Learned estimates of DFT results for known or invented materials (not first-principles results)

Calculations on O7Sr3Ti2 (I4/mmm) with ML-r²SCAN+U and PBEsol+U yield a birefringence δ of 0.034.

Calculations on Na5Te3 (I4/m) with ML-r²SCAN and r²SCAN+rVV10 yield a birefringence δ of 0.192.

Calculations on PdGa2O5 (Pbam) with ML-r2SCAN yield a birefringence δ of 0.331.

Calculations on BC9N10Rh3Sr9 (P63/m) with ML-HSE06 yield a birefringence δ of 0.177.

With ML-r²SCAN+U and HSE06, we obtain for CaGeLaO6V (Pc) a birefringence δ of 0.037.

With ML-r2SCAN, we obtain for YIn(AsO4)2 (I-4m2) a birefringence δ of 0.141.

With ML-r²SCAN+U and HSE06, we obtain for Ta2Mn3O8 (C2/m) a birefringence δ of 0.069.

With ML-HSE06, we obtain for Ba2Co3F12Ni (C2/m) a birefringence δ of 0.020.